# Estimates from a network trained on simulations for materials that may not exist

Calculations on the U-Sn-Bi-Ru compound U6SnBiRu (space group C2, No. 5) with ML-DFT-r2SCAN yield a ρ(300 K) of 177 μΩ·cm.

With ML-DFT-r2SCAN, we obtain for Y as a dilute alloying solute in Sn (space group I4/mmm, No. 139) a solution energy E_sol (elemental solute reference) of -1.23 eV.

Calculations on ScHf3Zr3 (space group P63/m) with ML-DFT-r2SCAN yield a predicted VBM–CBM gap of 0.00 eV.

With ML-r2SCAN+U, we obtain for the barium calcium manganese oxide BaCa3Mn8O20 (space group Pbam, No. 55) (at 300 kelvin) an isotopically pure lattice thermal conductivity of 8.9 W m⁻¹ K⁻¹.